rhombohedral KAsO₃ (#160)
functional: ML-HSE06
electronic polarisability: 6.50 Å³ per formula unit

monoclinic YMg₂N₂Cl (#15)
functional: ML-r²SCAN
electronic polarisability: 12.6 Å³ per formula unit